Estimates for ideal, clean interfaces

{"formula": "Pm-3m HfIr3(111) deposited on P63mc BeO(0001)A", "xc": "estimated r2SCAN+rVV10", "remark": "this method failed a lab check: work of separation", "work of separation per unit area [J m⁻²]": 2.14}
{"formula": "Pm-3m LaPd3(110) deposited on I-43d Th3P4(110)", "xc": "estimated r2SCAN+rVV10", "remark": "this method failed a lab check: work of separation", "work of separation per unit area [J m⁻²]": 2.71}
{"formula": "Fm-3m ScSe(100) deposited on Fm-3m TbAs(100)", "xc": "estimated r2SCAN+rVV10", "work of separation per unit area [J m⁻²]": 0.78}
{"formula": "Pca21 HfO2(100) deposited on R-3m NaHF2(01-12)", "xc": "estimated r2SCAN+rVV10", "work of separation per unit area [J m⁻²]": 0.94}
{"formula": "Fm-3m Pd(111) on P-3m1 CaCd2As2(0001)", "xc": "estimated r2SCAN+rVV10", "remark": "this method failed a lab check: work of separation", "work of separation per unit area [J m⁻²]": 2.1}
{"formula": "I41/amd BaCu2O2(001) deposited on P63mc InN(10-10)", "xc": "estimated r2SCAN+rVV10", "work of separation per unit area [J m⁻²]": 1.3}
{"formula": "P63/mcm Ta5N6(10-10) on Pm-3m CsPbF3(110)", "xc": "estimated r2SCAN+rVV10", "remark": "this method failed a lab check: work of separation", "work of separation per unit area [J m⁻²]": 1.52}
{"formula": "P-3m1 Nd2O2Se(0001) on P63/mmc MnTe(10-10)", "xc": "estimated r2SCAN+rVV10", "work of separation per unit area [J m⁻²]": 0.56}
{"formula": "Fm-3m Au(111) deposited on Cmc21 Al4CO4(110)", "xc": "estimated r2SCAN+rVV10", "remark": "this method failed a lab check: work of separation", "work of separation per unit area [J m⁻²]": 0.77}
{"formula": "Pm-3m VTc(111) deposited on Im-3m Cs(111)", "xc": "estimated r2SCAN+rVV10", "work of separation per unit area [J m⁻²]": 0.89}
{"formula": "P63/mmc PtSn(10-11) on I-42d AgInS2(110)", "xc": "estimated r2SCAN+rVV10", "remark": "this method failed a lab check: work of separation", "work of separation per unit area [J m⁻²]": 1.31}
{"formula": "P-3m1 BaMg2As2(0001) deposited on F-43m AlP(100)", "xc": "estimated r2SCAN+rVV10", "work of separation per unit area [J m⁻²]": 1.36}
{"formula": "P2/c MgWO4(010) deposited on R-3m NaTlO2(10-14)", "xc": "estimated r2SCAN+rVV10", "work of separation per unit area [J m⁻²]": 0.73}
{"formula": "Fm-3m Pb(100) on P-3m1 Li2CeP2(0001)", "xc": "estimated r2SCAN+rVV10", "remark": "this method failed a lab check: work of separation", "work of separation per unit area [J m⁻²]": 0.56}
{"formula": "P63/mmc Hf3Al3C5(0001) deposited on P-3m1 NiTe2(0001)", "xc": "estimated r2SCAN+rVV10", "work of separation per unit area [J m⁻²]": 1.78}
{"formula": "P63/mmc Re(0001) deposited on I-42m Cu2CdSnTe4(101)", "xc": "estimated r2SCAN+rVV10", "remark": "this method failed a lab check: work of separation", "work of separation per unit area [J m⁻²]": 2.21}
{"formula": "Pm-3m TiRu(100) deposited on Fm-3m PbS(110)", "xc": "estimated r2SCAN+rVV10", "remark": "this method failed a lab check: work of separation", "work of separation per unit area [J m⁻²]": 2.4}
{"formula": "P4/mmm NbRu(101) deposited on Pm-3n Nb3Te(100)", "xc": "estimated r2SCAN+rVV10", "work of separation per unit area [J m⁻²]": 3.91}
{"formula": "F-43m ScAuSn(100) deposited on P63cm YInO3(10-10)", "xc": "estimated r2SCAN+rVV10", "work of separation per unit area [J m⁻²]": 2.22}
{"formula": "Im-3m W(110) on Pm-3m ScPd3(100)", "xc": "estimated r2SCAN+rVV10", "work of separation per unit area [J m⁻²]": 4.32}
{"formula": "I4/mmm Pt2Si(101) on P63mc CdBr2(0001)", "xc": "estimated r2SCAN+rVV10", "remark": "this method failed a lab check: work of separation", "work of separation per unit area [J m⁻²]": 0.49}
{"formula": "Immm V3B4(001) deposited on Pm-3m MgPd(110)", "xc": "estimated r2SCAN+rVV10", "work of separation per unit area [J m⁻²]": 2.95}
{"formula": "Pm-3m LaB6(111) deposited on Fm-3m Ni(111)", "xc": "estimated r2SCAN+rVV10", "work of separation per unit area [J m⁻²]": 3.05}
{"formula": "Im-3m Fe(100) on Pm-3m RbGeI3(100)", "xc": "estimated r2SCAN+rVV10", "remark": "this method failed a lab check: work of separation", "work of separation per unit area [J m⁻²]": 1.26}
{"formula": "Fm-3m LaSe(100) on P4/mmm TaRu(110)", "xc": "estimated r2SCAN+rVV10", "work of separation per unit area [J m⁻²]": 2.34}
{"formula": "P63/mmc Tm(10-10) deposited on Pm-3m SrHg(100)", "xc": "estimated r2SCAN+rVV10", "work of separation per unit area [J m⁻²]": 1.97}
{"formula": "Pm-3n Cr3Si(100) deposited on Pm-3m VRh3(111)", "xc": "estimated r2SCAN+rVV10", "work of separation per unit area [J m⁻²]": 5.01}
{"formula": "P-6m2 WC(10-10) on P63/mmc Ti3Al(0001)", "xc": "estimated r2SCAN+rVV10", "work of separation per unit area [J m⁻²]": 5.46}
{"formula": "Fm-3m Ir(100) deposited on Pm-3m HoHg(100)", "xc": "estimated r2SCAN+rVV10", "work of separation per unit area [J m⁻²]": 4.85}
{"formula": "Pm-3m TiIr3(110) deposited on Fm-3m Co2FeAl(110)", "xc": "estimated r2SCAN+rVV10", "work of separation per unit area [J m⁻²]": 5.05}
{"formula": "P63/mmc NiAs(10-11) deposited on P213 PtAl(111)", "xc": "estimated r2SCAN+rVV10", "work of separation per unit area [J m⁻²]": 2.78}
{"formula": "Cmc21 Bi2GeO5(100) deposited on Pnma Sb2S3(100)", "xc": "estimated r2SCAN+rVV10", "work of separation per unit area [J m⁻²]": 0.31}